Surrogate-model predictions

cubic InP in F4̄3m, Be interstitial adjacent to a B atom occupying an In lattice site (Beᵢ–B_In) by surrogate HSE06 -> binding energy ((B_In–Beᵢ)²⁺ from B_In⁰ + Beᵢ²⁺, positive = bound) 0.45 eV
rhombohedral AlLaO₃, diffusion of interstitial As, charge state +3 by ML-r2SCAN -> migration barrier 1.94 eV
zinc blende GaAs, Sr atom occupying a Ga lattice site adjacent to an As antisite on the Ga site (Sr_Ga–As_Ga) by ML-estimated HSE06 -> binding energy ((As_Ga–Sr_Ga)⁰ from As_Ga⁺ + Sr_Ga⁻, positive = bound) 0.49 eV
hexagonal La₂O₃, vacancy-mediated Cl diffusion on the O sublattice, charge state +3 by ML-r2SCAN -> migration barrier 1.36 eV